A fitted model's guesses for real and hypothetical materials (not first-principles results)

Pt3Sn(111) on NiGe(210) (MnP structure); ML-r2SCAN+rVV10 (remark: this method failed a lab check); equilibrium contact angle 57 degrees
TiCoC (space group Fmmm); ML-r2SCAN+rVV10; √⟨v_F²⟩ 2.4 ×10⁵ m/s